SrRhCu [P-6m2], (10-11) face | ML-LDA | surface energy: 1.15 J/m2
PrNi2Sn2 [I4/mmm], (103) face | ML-r2SCAN | H2O adsorption energy (r2SCAN): -0.70 eV
interface between ScP and GaAs(110) | ML-r2SCAN with HSE06 band edges (remark: this method failed a lab check) | Ec − EF at the interface: 0.71 eV
Ge3BiS7 [P2/c] | ML-r2SCAN and r2SCAN+rVV10 | ε∞: 6.51
amorphous Ga12In5Se83 (at.%) | ML-r2SCAN+rVV10 (remark: a learned potential made the glass) | formation energy: -0.18 eV/atom
Fe5In3 [Pm-3m], (310) face | ML-r2SCAN | r²SCAN ΔE_ads(O): -0.67 eV
lanthanum heptatantalate [P-6c2] | ML-r2SCAN (remark: without LO-TO splitting) | highest Γ-point phonon frequency: 960 1/cm
LaAlxSc1−xO3 (x = 0.5)/LaxBi1−xInO3 (x = 0.5) heterojunction on NaNbO3(001) | an ML model of a dielectric-dependent hybrid + SOC (remark: this method failed a lab check) | conduction band offset (second layer relative to the first layer): -1.59 eV